Estimates for ideal, clean interfaces

Crystal  Functional  Remark  Interfacial work of separation [J m⁻²]
RuAl(100)/TaSi₂(0001) interface  ML-r2SCAN+rVV10  -  6
CoSi₂(111)/Cu₂SnTe₃(101) interface  ML-r2SCAN+rVV10  -  1.5
NbGa₃(101)/Pd₂Si(101̄0) interface  ML-r2SCAN+rVV10  -  3.1
In(101)/SrO-terminated SrTiO₃(001) interface  ML-r2SCAN+rVV10  this method failed a lab check: a work of adhesion's change between two substrates  0.6
CuAu₃(100)/TaNi₃(001) interface  ML-r2SCAN+rVV10  -  3.5
Fd-3m ZrW2(110) on R3m NiS(11-20)  ML-r2SCAN+rVV10  -  4.2
ThNi₂(101̄1)/Na(100) interface  ML-r2SCAN+rVV10  -  0.9
LaZn(100)/Hf₃AlN(001) interface  ML-r2SCAN+rVV10  -  2.7
Ti₃InN(111)/PdCu₃(111) interface  ML-r2SCAN+rVV10  -  3.6
ScSe(100)/body-centered cubic W(111) interface  ML-r2SCAN+rVV10  -  2.6
Sc₂C(0001)/Ag(110) interface  ML-r2SCAN+rVV10  -  2.6
P6/mmm YGa2(0001) on P63/mcm Y5Ge3(0001)  ML-r2SCAN+rVV10  -  2.2
TbZn(100)/Ta₄AlC₃(0001) interface  ML-r2SCAN+rVV10  -  3.5
Pnma Ir2Si(001) on I4/mmm Th2N2Te(102)  ML-r2SCAN+rVV10  this method failed a lab check: work of separation  1.8
Ca₂Ge(011)/BaCu₄S₃(010) interface  ML-r2SCAN+rVV10  -  1.1
Hf(101̄0)/Ba₂ZnAs₂(010) interface  ML-r2SCAN+rVV10  this method failed a lab check: work of separation  1.3
Pd(111)/Pd₂Si(101̄0) interface  ML-r2SCAN+rVV10  -  3.7
Cu₂SnTe₃(121)/AgScSe₂(101̄2) interface  ML-r2SCAN+rVV10  this method failed a lab check: work of separation  0.5
AlB₂(101̄2)/Y₂BiO₂(001) interface  ML-r2SCAN+rVV10  -  2.6
TiAl(101) on YVO4(110) (zircon structure)  ML-r2SCAN+rVV10  this method failed a lab check: a work of adhesion's change between two substrates  1.7
P6/mmm TaB2(10-12) on P4/nmm CuMnAs(100)  ML-r2SCAN+rVV10  -  3.2
Na(110)/NbO(110) interface  ML-r2SCAN+rVV10  this method has passed no lab check, and failed one on pairs that react  1.2
CaHBr(001)/TlBr(110) interface  ML-r2SCAN+rVV10  -  0.2
LuN(100)/Si₃Ge(110) [diamond structure (100)] interface  ML-r2SCAN+rVV10  -  1.6